Values estimated by a neural network for possibly hypothetical materials

[ML-r²SCAN] Tl2H21C11NO9 in #8: estimated minimum direct energy gap = 4.47 eV
[ML-r2SCAN+D4] LiSrBiS3 in #11: estimated minimum direct energy gap = 2.20 eV
[ML-HSE06] LiMn5Sc(PS4)6 in #1: estimated minimum direct energy gap = 1.32 eV
[ML-r²SCAN] MgBAsO5 in P21/c: estimated minimum direct energy gap = 4.28 eV
[ML-r2SCAN+rVV10] Tl2Ag2SiS4 in #2: estimated minimum direct energy gap = 1.98 eV
[ML-HSE06] Zr(AsO4)F in C2/m: estimated minimum direct energy gap = 6.47 eV
[ML-r2SCAN+rVV10] RbNpCl6 in #148: estimated minimum direct energy gap = 1.00 eV
[ML-HSE06] CsAgGeF6 in P321: estimated minimum direct energy gap = 4.97 eV
[ML-r2SCAN+U] CaNi2F6 in #5: estimated minimum direct energy gap = 5.00 eV
[ML-HSE06] Fe5Te2P6O26 in #166: estimated minimum direct energy gap = 1.30 eV
[ML-r²SCAN] RbK2Ho(PO4)2 in #164 (remark: 4f levels left out): estimated minimum direct energy gap = 5.87 eV
[ML-r2SCAN+rVV10] B12H9BrN2 in #4: estimated minimum direct energy gap = 3.47 eV
[ML-r2SCAN+rVV10] Cs6GaSb2AsS8 in #1: estimated minimum direct energy gap = 2.42 eV
[ML-HSE06] NaRb2Sb2Cl9 in #164: estimated minimum direct energy gap = 2.99 eV
[ML-HSE06] B2TeS2 in #42: estimated minimum direct energy gap = 2.31 eV
[ML-r2SCAN+U] HfAs2MoO10 in #85: estimated minimum direct energy gap = 3.44 eV
[ML-HSE06] Rb6Zn3Cd4I18Br2 in #99: estimated minimum direct energy gap = 2.87 eV
[ML-r2SCAN+rVV10] C22H42 in #2: estimated minimum direct energy gap = 4.82 eV
[ML-HSE06] LiSc(TiO3)2 in #148: estimated minimum direct energy gap = 5.16 eV
[ML-HSE06] K2CuSbCl6 in #225: estimated minimum direct energy gap = 2.80 eV
[ML-HSE06] Li2CuTe2O8 in #2: estimated minimum direct energy gap = 3.67 eV
[ML-r2SCAN+rVV10] C16H14Y2O3P2 in #2: estimated minimum direct energy gap = 3.36 eV
[ML-r²SCAN] KSrPO4 in #62: estimated minimum direct energy gap = 5.98 eV
[ML-r²SCAN] Tl4Sr4BiV3O16 in #1: estimated minimum direct energy gap = 2.64 eV